# Predictions of a model fitted to DFT

Formula, Symmetry, System, Functional, Result
hexagonal CaGaAsO, "P63mc, No. 186", at 300 K, ML-r2SCAN meta-GGA, lattice thermal diffusivity 4.2 mm²/s
CsK3ZnSb2, P63/mmc, -, ML-r2SCAN+rVV10, hole density of states mass 4.7 m_e
tetragonal Ca2AlO3Cl, "P4/nmm, No. 129", -, ML-HSE06 hybrid DFT, predicted band gap with spin-orbit coupling 5.74 eV
monoclinic Sc4Ga4C4SeO3, "C2/m, No. 12", -, ML-r2SCAN meta-GGA, hole Frohlich coupling 1.13